compound; symmetry; system; theory; migration barrier [eV]
MgSnP2O7; P-1; O migration by the vacancy mechanism, charge: -2, path: the easiest; ML-HSE06 on a learned potential's paths; 0.7